Surrogate-model predictions

According to estimated DFT-HSE06, the Sb_{Si}–Cr_{i} pair in Si has an E_bind (isolated defects minus complex) for Sb_{Si}⁺ + Cr_{i}⁺ ⇌ (Sb_{Si}–Cr_{i})²⁺ of -0.36 eV.

At the ML-predicted DFT-HSE06 level, Mn on In's site next to interstitial O in bixbyite In2O3 (space group Ia-3) shows an E_bind (isolated defects minus complex) for neutral defects of 0.73 eV.

According to ML-predicted DFT-HSE06, Mg on Ga's site next to interstitial C in β-Ga2O3 (space group C2/m) has an E_bind (isolated defects minus complex) for E_F = E_v + E_g/2 of 1.18 eV.

At the ML-estimated DFT-HSE06 level, Bi on C's site next to P on C's site in 3C-SiC (space group F-43m) shows an E_bind (isolated defects minus complex) for neutral defects of -0.07 eV.

At the ML-estimated DFT-HSE06 level, Ag on Ge's site next to interstitial C in diamond-cubic Ge (space group Fd-3m) shows an E_bind (isolated defects minus complex) for Ag_{Ge}⁻ + C_{i}⁰ ⇌ (Ag_{Ge}–C_{i})⁻ of 1.21 eV.

According to surrogate DFT-HSE06, the Li_{Si}–Be_{i} pair in beta-Si3N4 has an E_bind (isolated defects minus complex) for Li_{Si}⁻ + Be_{i}²⁺ ⇌ (Li_{Si}–Be_{i})⁺ of 3.03 eV.

At the ML-predicted DFT-HSE06 level, the Al_{Zr}–O_{i} pair in monoclinic ZrO2 shows an E_bind (isolated defects minus complex) for Al_{Zr}⁰ + O_{i}²⁺ ⇌ (Al_{Zr}–O_{i})²⁺ of 1.25 eV.

At the surrogate DFT-HSE06 level, B on Ga's site next to Se on As's site in CuAu-I ordered InGaAs2 (space group P-4m2) (an ordered alloy) shows an E_bind (isolated defects minus complex) for B_{Ga}⁰ + Se_{As}⁺ ⇌ (B_{Ga}–Se_{As})⁺ of -0.2 eV.